Machine-learning estimates, not calculations

## cubic GaAs, Ga-on-As antisite defect adjacent to substitutional Na on the Ga site (Ga_As–Na_Ga)
ML-estimated HSE06 results
complex binding energy (Ga_As^0 + Na_Ga^2- ⇌ (Ga_As-Na_Ga)^2-, isolated defects minus complex): 0.54 eV

## monoclinic HfO2 (space group P2_1/c), substitutional Si on the O site adjacent to the Hf vacancy (Si_O–V_Hf)
estimated HSE06 results
complex binding energy (Si_O^6+ + V_Hf^2- ⇌ (Si_O-V_Hf)^4+, isolated defects minus complex): 8 eV

## rutile TiO2, substitutional B on the Ti site adjacent to substitutional Nb on the Ti site (B_Ti–Nb_Ti)
estimated HSE06 results
remark: shallow levels aren't counted
(-/0) acceptor level below the conduction band: 0.22 eV

## 4H-SiC (space group P6_3mc), substitutional As on the Si site adjacent to Cr in an interstitial position (As_Si–Cr_i)
surrogate HSE06 results
remark: shallow levels aren't counted
(2+/3+) triple donor level above the valence band: 0.38 eV

## ceria (CeO2) (space group Fm-3m), substitutional Hf on the Ce site adjacent to substitutional Zr on the Ce site (Hf_Ce–Zr_Ce)
ML-estimated HSE06 results
complex binding energy (neutral pair from neutral constituents, isolated defects minus complex): 0.22 eV

## beta-Si3N4 (space group P63/m), Ga on N's site next to S on N's site
surrogate HSE06 results
remark: shallow levels aren't counted
(3-/2-) triple acceptor level below the conduction band: 0.45 eV

## α-Al2O3 (space group R-3c), substitutional Li on the Al site adjacent to Na in an interstitial position (Li_Al–Na_i)
estimated HSE06 results
remark: shallow levels aren't counted
(0/+) donor level above the valence band: 0.88 eV

## wurtzite GaN (space group P6_3mc), Be in an interstitial position adjacent to the N self-interstitial (Be_i–N_i)
ML-HSE06 results
complex binding energy (Fermi energy at the conduction band edge, isolated defects minus complex): 2.66 eV

## diamond cubic Si (space group Fd-3m), Cu in an interstitial position adjacent to Fe in an interstitial position (Cu_i–Fe_i)
estimated HSE06 results
complex binding energy (Cu_i^+ + Fe_i^+ ⇌ (Cu_i-Fe_i)^2+, isolated defects minus complex): -0.13 eV

## wurtzite AlN (space group P63mc), B on Al's site next to interstitial Li
surrogate HSE06 results
complex binding energy (B_Al^+ + Li_i^+ ⇌ (B_Al-Li_i)^2+, isolated defects minus complex): 0.01 eV

## ZrO2 (space group P21/c), Ti migration by the interstitial mechanism, monoclinic, charge +1
ML-HSE06 results
migration barrier: 2.72 eV

## α-SnO (space group P4/nmm), C on O's site next to N on O's site
ML-HSE06 results
complex binding energy (C_O^4+ + N_O^- + h⁺ ⇌ (C_O-N_O)^4+, isolated defects minus complex): 2.22 eV

## ZrSiO4 (space group I41/amd), Li on Zr's site next to Sr on Zr's site
estimated HSE06 results
complex binding energy (Li_Zr^- + Sr_Zr^- ⇌ (Li_Zr-Sr_Zr)^2-, isolated defects minus complex): 1.02 eV

## periclase (MgO), substitutional Te on the O site adjacent to Ni in an interstitial position (Te_O–Ni_i)
ML-HSE06 results
complex binding energy (Te_O^0 + Ni_i^2+ ⇌ (Te_O-Ni_i)^2+, isolated defects minus complex): 0.66 eV

## InGaZnO4 (space group P2/m), substitutional Mg on the In site adjacent to K in an interstitial position (Mg_In–K_i), an ordered alloy
ML-predicted HSE06 results
complex binding energy (Mg_In^0 + K_i^+ ⇌ (Mg_In-K_i)^+, isolated defects minus complex): 0.25 eV

## α-quartz SiO2, F in an interstitial position adjacent to the O self-interstitial (F_i–O_i)
ML-estimated HSE06 results
complex binding energy (neutral pair from neutral constituents, isolated defects minus complex): 1.91 eV